Estimates for ideal, clean interfaces

Pm-3m HoTl(100) on Pm-3m TbHg(100) by ML-predicted r2SCAN+rVV10 => work of separation W_sep 3.3 J m-2
CuPd(110)/Y₂SiO₅(1̄11) by ML-predicted r2SCAN+rVV10 (remark: this method failed a lab check: a work of adhesion's change between two substrates) => work of separation W_sep 1.1 J m-2
Fm-3m Co2FeAl(110) on P4132 Ta3Al2C(110) by ML-predicted r2SCAN+rVV10 => work of separation W_sep 3.8 J m-2
P63/mmc Cd(10-11) on Fm-3m TbTe(100) by ML-predicted r2SCAN+rVV10 => work of separation W_sep 0.9 J m-2
ThGe(100) (Fm3̄m)/AlSb(100) (F4̄3m) by ML-predicted r2SCAN+rVV10 (remark: this method failed a lab check: work of separation) => work of separation W_sep 1.5 J m-2
Fe₃C(010) (Pnma)/Cu₃Au(111) (Pm3̄m) by ML-predicted r2SCAN+rVV10 => work of separation W_sep 3.4 J m-2
CuPd(110)/TaN-terminated Ta₂N(101̄1) by ML-predicted r2SCAN+rVV10 (remark: this method has passed no lab check, and failed one on pairs that react) => work of separation W_sep 3.2 J m-2
NiSb(101̄0) (P6₃/mmc)/PdCoO₂(011̄2) (R3̄m) by ML-predicted r2SCAN+rVV10 => work of separation W_sep 1.1 J m-2
Mo₃Ga(110) (Pm3̄n)/Al(110) (Fm3̄m) by ML-predicted r2SCAN+rVV10 => work of separation W_sep 4.7 J m-2
P6/mmm HfB2(0001) on P6/mmm TaB2(10-11) by ML-predicted r2SCAN+rVV10 => work of separation W_sep 4.7 J m-2
Cu3Au(111) on YF3(001) (β-YF3 structure) by ML-predicted r2SCAN+rVV10 (remark: this method failed a lab check: a work of adhesion's change between two substrates) => work of separation W_sep 0.6 J m-2
Ta₂Si(101) (I4/mcm)/Mo₂GaC(0001) (P6₃/mmc) by ML-predicted r2SCAN+rVV10 => work of separation W_sep 4.9 J m-2
GaP(111)A (F4̄3m)/YCuS₂(001) (Pnma) by ML-predicted r2SCAN+rVV10 => work of separation W_sep 0.8 J m-2
Ta(100) (Im3̄m)/PbTe(111) (Fm3̄m) by ML-predicted r2SCAN+rVV10 (remark: this method failed a lab check: work of separation) => work of separation W_sep 2.5 J m-2
Au(111) (Fm3̄m)/RbSmSe₂(0001) (R3̄m) by ML-predicted r2SCAN+rVV10 (remark: this method failed a lab check: work of separation) => work of separation W_sep 0.4 J m-2
NiAl(110) (Pm3̄m)/CuAl₂(101) (I4/mcm) by ML-predicted r2SCAN+rVV10 => work of separation W_sep 3 J m-2